# Values estimated by a neural network for known or invented materials

Ag2ZnI4 (space group Imma) by ML-DFT (r2SCAN) => high-frequency dielectric constant 4.8
ordered CdSe0.25Te0.75 (space group P3121) by ML-DFT (r2SCAN) => electronic contribution to the dielectric constant from r2SCAN 8
MgAs2Cl2 (space group P-3m1) by ML-DFT (r2SCAN) => high-frequency dielectric constant 4.9
Fe3Bi3O8 (space group Pm) by ML-DFT (r2SCAN) => electronic contribution to the dielectric constant from r2SCAN 7.7
MgAsAlSe4 (space group I-4) by ML-r2SCAN and r2SCAN+rVV10 => high-frequency dielectric constant 6.6
Y2InBiTe3S3 (space group Cmm2) by ML-r2SCANh => high-frequency dielectric constant 8
Ga3B7O14 (space group Cc) by ML-r2SCAN+U and HSE06 => high-frequency dielectric constant 2.8
SrTi(CO3)2 (space group P63/m) by ML-HSE06, on the structure from r2SCAN+U => high-frequency dielectric constant 3.1
KAgS (space group P4/nmm) by ML-DFT (r2SCAN) => electronic contribution to the dielectric constant from r2SCAN 4.9
ThSiC2 (space group I-42d) by ML-DFT (r2SCAN) => high-frequency dielectric constant 12
AlHf2TaO8 (space group I-42m) by ML-DFT (r2SCAN) => electronic contribution to the dielectric constant from r2SCAN 4.7
ZnSe2S6 (space group R32) by ML-r2SCAN+U and PBEsol+U => high-frequency dielectric constant 6.6
GdCuO2 (space group P3m1) by ML-DFT (r2SCAN) => electronic contribution to the dielectric constant from r2SCAN 5.3
Zr2SeN2 (space group C2/m) by ML-DFT (r2SCAN) => electronic contribution to the dielectric constant from r2SCAN 9
Ac2O2(SO4) (space group C2/c) by ML-HSE06, on the structure from r2SCAN => high-frequency dielectric constant 3.3
Ra2MnS3 (space group Pnma) by ML-DFT (r2SCAN) => electronic contribution to the dielectric constant from r2SCAN 5.0
GaNbO4 (space group Cmmm) by ML-r2SCANh => high-frequency dielectric constant 4.9
CdY2S4 (space group Fd-3m) by ML-r2SCAN and HSE06 => high-frequency dielectric constant 5.3
wadeite-type K2HfSi3O9 by ML-DFT (r2SCAN) => electronic contribution to the dielectric constant from r2SCAN 2.6
Ba4Y2InBiSe10 (space group Cmc21) by ML-hybrid DFT (HSE06) => high-frequency dielectric constant 6.5
Cu3AlTe2I2 (space group P-4m2) by ML-DFT (r2SCAN) => electronic contribution to the dielectric constant from r2SCAN 7.2
FeMoCl6 (space group P-31c) by ML-r2SCAN+rVV10 and HSE06 => high-frequency dielectric constant 4.2
sodalite-type Li4Al3Ge3O12Br by ML-DFT (r2SCAN) => high-frequency dielectric constant 2.6
LaRhSbO6 (space group P312) by ML-r2SCANh => high-frequency dielectric constant 4.7
KCu3Te2 (space group R-3m) by ML-hybrid DFT (HSE06) => high-frequency dielectric constant 7.5
ordered ZnSe0.5S0.5 (space group R3m) by ML-r2SCAN and r2SCAN+rVV10 => high-frequency dielectric constant 5.9
Ni3ScFeO6 (space group Imm2) by ML-DFT (r2SCAN) => high-frequency dielectric constant 5.7
Pm2ZrTi4O13 (space group C2/c) by ML-hybrid DFT (HSE06) => high-frequency dielectric constant 4.7
spodumene (LiAlSi2O6) by ML-DFT (r2SCAN) => high-frequency dielectric constant 2.8
Hg3Mo2O9 (space group P21/m) by ML-hybrid DFT (HSE06) => high-frequency dielectric constant 3.7
KV(HSbO3)2 (space group Cmc21) by ML-hybrid DFT (HSE06) => high-frequency dielectric constant 3.6
MgBr2 (space group P63mc) by ML-hybrid DFT (HSE06) => high-frequency dielectric constant 3.3